Machine-learning estimates, not calculations

Crystal & Functional & Remark & Work of separation [J m-2] \\
\hline
Pmmn Cu3Al(100) on P63/mmc RhTe(10-10) & estimated r²SCAN+rVV10 & - & 1.51 \\
I41/amd Sn(110)/P4/nmm BiOI(001) interface & estimated r²SCAN+rVV10 & this method failed a lab check: work of separation & 0.33 \\